Surrogate-model predictions

We ran ML-estimated HSE06 on the complex formed by a vacancy on the N sublattice and the vanadium interstitial in cubic boron nitride (remark: shallow levels aren't counted) and found that its acceptor level (−1/0) above E_v is 5 eV.